Surrogate-model predictions

According to estimated DFT-HSE06, F_{C}–Ag_{C} in 4H-SiC (space group P63mc) (remark: shallow levels aren't counted) has a (-1/-2) thermodynamic transition level above the valence band edge of 2.46 eV.
According to ML-predicted DFT-HSE06, Cu_{i}–Bi_{Si} in diamond cubic Si (remark: shallow levels aren't counted) has a (+2/+1) thermodynamic transition level above the valence band edge of 0.62 eV.
At the ML-estimated DFT-HSE06 level, Ta_{Al}–Ta_{Al} in θ-Al2O3 shows an association energy (Ta_{Al}[+1] + Ta_{Al}[+2] ⇌ (Ta_{Al}–Ta_{Al})[+3], > 0 is attractive) of -0.68 eV.